Learned estimates of DFT results for possibly hypothetical materials (not calculations).

When I4/mmm TiAl3(101) on Fm-3m Th(111) is calculated with ML-r²SCAN+rVV10 (remark: this method failed a lab check), the ideal work of separation is 2.85 J m-2.
When cubic Rb₂TeCl₆(110) with an orthorhombic SnS(100) overlayer is calculated with ML-r²SCAN+rVV10 (remark: this method failed a lab check), the ideal work of separation is 0.22 J m-2.
When Im-3m Li(110) on Fm-3m PbSe(110) is calculated with ML-r²SCAN+rVV10 (remark: this method failed a lab check), the ideal work of separation is 1.40 J m-2.
When monoclinic Ta₂O₅(110) with a cubic KTaO₃(100) overlayer is calculated with ML-r²SCAN+rVV10 (remark: this method failed a lab check), the ideal work of separation is 1.16 J m-2.
When F-43m ZnS(110) on F-43m AlAs(110) is calculated with ML-r²SCAN+rVV10 (remark: this method failed a lab check), the ideal work of separation is 1.53 J m-2.
We ran ML-r²SCAN+rVV10 on rhombohedral Th₃N₄(0001) with a cubic BaF₂(110) overlayer (remark: this method failed a lab check) and found that its ideal work of separation is 0.66 J m-2.
When R-3m RbHoO2(10-14) on Pnma YCrO3(100), fit 3 is calculated with ML-r²SCAN+rVV10 (remark: this method failed a lab check), the ideal work of separation is 1.12 J m-2.
We ran ML-r²SCAN+rVV10 on Pm-3m SrHg(100) on P-4m2 CdZnTe2(001) [zincblende (100)] (remark: this method failed a lab check) and found that its ideal work of separation is 1.35 J m-2.
We ran ML-r²SCAN+rVV10 on c-BN(110) with an orthorhombic PdF₄(110) overlayer (remark: this method failed a lab check) and found that its ideal work of separation is 2.06 J m-2.
When I4/mcm Co2B(101) on Fd-3m Si(110), fit 2 is calculated with ML-r²SCAN+rVV10 (remark: this method failed a lab check), the ideal work of separation is 3.73 J m-2.
When cubic LaRu₂(100) with a cubic CoSi(100) overlayer is calculated with ML-r²SCAN+rVV10 (remark: this method failed a lab check), the ideal work of separation is 3.59 J m-2.
We ran ML-r²SCAN+rVV10 on cubic BAs(110) with a hexagonal PtSn(10-11) overlayer (remark: this method failed a lab check) and found that its ideal work of separation is 1.86 J m-2.
When Fm-3m Co2MnSn(111) on P63/mmc CuS(0001) is calculated with ML-r²SCAN+rVV10 (remark: this method failed a lab check), the ideal work of separation is 3.20 J m-2.
When hexagonal LaSeF(10-12) with a zircon-type CaCrO₄(100) overlayer, coincidence cell 2 is calculated with ML-r²SCAN+rVV10 (remark: this method failed a lab check), the ideal work of separation is 0.92 J m-2.
When Fm-3m Co(100) on Pnma ThSe2(101) is calculated with ML-r²SCAN+rVV10 (remark: this method failed a lab check), the ideal work of separation is 1.61 J m-2.
We ran ML-r²SCAN+rVV10 on β-YSF(10-10) with a monoclinic Al₂O₃(100) overlayer, coincidence cell 2 (remark: this method failed a lab check) and found that its ideal work of separation is 0.45 J m-2.
We ran ML-r²SCAN+rVV10 on hexagonal Na₃P(0001) with a fcc Cu(100) overlayer (remark: this method failed a lab check) and found that its ideal work of separation is 0.89 J m-2.
When wurtzite-derived Zn₂PN₃(100) with a TaN(11-20) (P-6m2) overlayer is calculated with ML-r²SCAN+rVV10 (remark: this method failed a lab check), the ideal work of separation is 2.75 J m-2.
We ran ML-r²SCAN+rVV10 on I-42d SiO2(001) on Pm-3m ScAl3(111) (remark: this method failed a lab check) and found that its ideal work of separation is 2.01 J m-2.
We ran ML-r²SCAN+rVV10 on P63/mmc NbSe2(0001) on P42/mnm MnO2(110) (remark: this method failed a lab check) and found that its ideal work of separation is 0.47 J m-2.
We ran ML-r²SCAN+rVV10 on orthorhombic Rb₂S₅(001) with an orthorhombic ZrGe₂(021) overlayer (remark: this method failed a lab check) and found that its ideal work of separation is 0.96 J m-2.
When P4/mbm YB4(100) on F-43m ZnTe(111)B is calculated with ML-r²SCAN+rVV10 (remark: this method failed a lab check), the ideal work of separation is 1.87 J m-2.
When palmierite-type Ba₃V₂O₈(0001) with a fcc Cu(100) overlayer is calculated with ML-r²SCAN+rVV10 (remark: this method failed a lab check), the ideal work of separation is 0.50 J m-2.
When CdSb-type ZnAs(010) with an orthorhombic CaSc₂O₄(100) overlayer is calculated with ML-r²SCAN+rVV10 (remark: this method failed a lab check), the ideal work of separation is 0.77 J m-2.
We ran ML-r²SCAN+rVV10 on layered LiNbO₂(0001) with a rhombohedral GeTe(11-20) overlayer (remark: this method failed a lab check) and found that its ideal work of separation is 0.68 J m-2.
We ran ML-r²SCAN+rVV10 on cubic GaAs(110) with an orthorhombic Sc₂Te₃(001) overlayer (remark: this method failed a lab check) and found that its ideal work of separation is 0.78 J m-2.
We ran ML-r²SCAN+rVV10 on cubic HfPdSn(100) with a hexagonal LaBr₃(10-10) overlayer (remark: this method failed a lab check) and found that its ideal work of separation is 0.58 J m-2.
When trigonal SiO₂(10-10) with a hexagonal Ti₂AlC(0001) overlayer, coincidence cell 4 is calculated with ML-r²SCAN+rVV10 (remark: this method failed a lab check), the ideal work of separation is 4.05 J m-2.
We ran ML-r²SCAN+rVV10 on monoclinic TiO(20-1) with a cubic ScPd₃(100) overlayer (remark: this method failed a lab check) and found that its ideal work of separation is 2.97 J m-2.
We ran ML-r²SCAN+rVV10 on tetragonal TiSb₂(110) with a hexagonal MgB₂(0001) overlayer (remark: this method failed a lab check) and found that its ideal work of separation is 3.19 J m-2.
When I41/amd ScPO4(110) on I41/amd YPO4(100) is calculated with ML-r²SCAN+rVV10 (remark: this method failed a lab check), the ideal work of separation is 1.65 J m-2.